# Predictions of a model fitted to DFT (not simulated directly)

PtNi$_2$ReSr$_4$O$_{12}$ (space group P1, #1) by ML-r2SCAN+U -> enthalpy of formation -2.16 eV per atom
bilayer of LuHCl by ML-r2SCAN+rVV10 (remark: this method failed a lab check) -> work of adhesion (W$_{ad}$) 0.236 J m-2
amorphous aluminum lithium silicon oxide (Li/(Al+Li+Si) = 0.25, Si/(Al+Li+Si) = 0.16) by ML-r2SCAN+rVV10 (remark: a learned potential made the glass) -> elastic modulus (E) 111 GPa
Ga$_2$Sr$_3$Ge$_4$ (space group C2/m, #12) by ML-r2SCAN meta-GGA -> estimated electronic band gap 0.00 eV
amorphous Al59Nb29Hf8Si4 oxide by ML-r2SCAN+rVV10 (remark: a learned potential made the glass) -> elastic modulus (E) 126 GPa
monolayer WSi2N4 on In(101) by ML-r2SCAN+rVV10 -> energy per unit area to separate the interface into unrelaxed slabs 0.32 J m-2
CdMgTe$_2$ (space group I-42d, #122), substitutional Al impurity at the Mg site (Al$_\text{Mg}$), Δμ at the growth limit of lowest defect ΔH$_f$ by ML-r2SCAN+rVV10 with HSE06 band edges (remark: further charges may be stable) -> defect formation energy with E$_F$ halfway between the VBM and CBM -0.03 eV
PbHg$_3$Fr$_2$F$_{12}$ (space group P4$_3$2$_1$2, #96) by ML-r2SCAN meta-GGA -> bulk modulus K 48.5 GPa
SrVO$_3$ (110)–CuAu (101) interface by ML-r2SCAN+rVV10 (remark: this method failed a lab check) -> separation work 0.89 J m-2
AsSeO$_2$ (space group C2/m, #12) by ML-HSE06 hybrid DFT -> high-frequency relative permittivity 4.04
(100)-oriented C$_7$H$_4$O$_3$S surface (space group P2$_1$/c, #14) by ML-r2SCAN meta-GGA -> E$_{vac}$ − E$_{VBM}$ 5.48 eV
(112)-oriented Ce$_4$N$_2$Te$_3$ surface (space group Pnma, #62), from the bulk band edges by ML-HSE06 hybrid DFT -> E$_{vac}$ − E$_{VBM}$ 4.24 eV
ZnLaNO (space group P4/nmm, #129), O on the N site (O$_\text{N}$), Δμ at the growth limit of lowest defect ΔH$_f$ by ML-r2SCAN with HSE06 band edges (remark: further charges may be stable) -> defect formation energy with E$_F$ halfway between the VBM and CBM 0.12 eV
In$_{0.25}$Ga$_{0.75}$As$_{0.25}$Sb$_{0.75}$/InP heterojunction grown on InP(001) by ML-HSE06 with spin–orbit coupling (remark: this method failed a lab check) -> ΔE$_v$ (In$_{0.25}$Ga$_{0.75}$As$_{0.25}$Sb$_{0.75}$ relative to InP) 1.17 eV
Ba$_2$TiSi$_2$O$_8$ (100)/BeO (11-20) interface by ML-r2SCAN+rVV10 with HSE06 band edges -> ΔE$_v$ (Ba$_2$TiSi$_2$O$_8$ relative to BeO) -0.45 eV
Ca$_2$AgSr$_3$Ba$_3$ (space group P-62m, #189) by ML-r2SCAN meta-GGA -> shear modulus 6.4 GPa